KFePaO5 (space group C2/c) was studied in ML-r²SCAN+U, where its formation enthalpy with spin-orbit coupling equals -2.58 eV per atom.